Estimated by a model fitted to DFT

ML-predicted HSE predicts that a hydrogen–niobium defect pair (Hᵢ–Nb(Al)) in alpha-aluminum(III) oxide (remark: shallow levels aren't counted) has an E(+/2+) - E_VBM of 3.62 eV.
estimated HSE predicts that Sr on Ca's site next to interstitial Cr in CaF2 in Fm-3m has a binding energy for neutral defects (positive means attraction) of 0.22 eV.
estimated HSE gives Li on Hf's site next to S on O's site in monoclinic HfO2 in P21/c a binding energy for EF = Ev + Eg/2 (positive means attraction) of 1.52 eV.
ML-predicted HSE gives a fluorine–gold defect pair (FC–AuC) in 4H-carborundum (remark: shallow levels aren't counted) an E(2+/3+) - E_VBM of 0.25 eV.
ML-estimated HSE gives a cadmium–carbon defect pair (Cdᵢ–C(Te)) in cubic cadmium(II) telluride a binding energy for C(Te)[2−] + Cdᵢ[2+] ⇌ (C(Te)–Cdᵢ)[0] (positive means attraction) of 1.77 eV.
ML-estimated HSE predicts that a strontium–magnesium defect pair (SrSi–MgSi) in beta-trisilicon tetranitride in P6₃/m, no. 176 (remark: shallow levels aren't counted) has an E(0/+) - E_VBM of 0.82 eV.
estimated HSE predicts that a titanium–carbon defect pair (TiSi–CSi) in sinoite (disilicon dinitride oxide) (remark: shallow levels aren't counted) has an E(−/0) - E_VBM of 4.17 eV.
surrogate r²SCAN predicts that vanadium diffusing interstitially in zirconium(IV) oxide (ZrO₂) in P4₂/nmc, no. 137 (tetragonal, +5 charge state) has a migration barrier of 2.38 eV.